Surrogate-model predictions

ScPtSb(110) [F-43m]/MgBe<sub>2</sub>N<sub>2</sub>(0001) [P-3m1] was studied in surrogate r²SCAN+rVV10, where its separation work equals 0.65 J/m2. Within surrogate r²SCAN+rVV10, AlNbO<sub>4</sub>(20-1) [C2/m]/MgO(100) [Fm-3m] is found to have a separation work of 0.57 J/m2. Sb<sub>2</sub>Te(0001) [P-3m1]/Ti<sub>2</sub>AlC(0001) [P6<sub>3</sub>/mmc] was studied in surrogate r²SCAN+rVV10, where its separation work equals 2.44 J/m2. Within surrogate r²SCAN+rVV10, P4/mbm Nb3B2(110) on I4/mcm TlSe(211) (remark: this method failed a lab check: work of separation) is found to have a separation work of 3.25 J/m2.